Estimated by a model fitted to DFT

According to surrogate HSE06, substitutional S on the O site and Ni at an interstitial site side by side in monoclinic Ga2O3 has a fixed-charge binding energy (q = +2) of 0.17 eV.
At the estimated HSE06 level, the Se-on-N substitution as a nearest neighbour of the C_N substitutional defect in 2H-AlN shows a binding energy (positive if they attract) (between neutral defects) of 4.29 eV.